MnBe₆C₂N₂(0001) surface [R3̄m] | ML-r2SCAN+rVV10 | surface energy γ: 1.3 J/m^2
Ba₂Zr₃O₆(O₂) [I4̄2m], (103)-oriented surface | ML-r²SCAN | surface energy γ: 0.9 J/m^2
Ti₃PtC(112̄0) surface [R3̄c] | ML-r²SCAN | surface energy γ: 2.5 J/m^2
Bi₂PbO(100) surface [I4̄2d] | ML-r²SCAN | surface energy γ: 0.2 J/m^2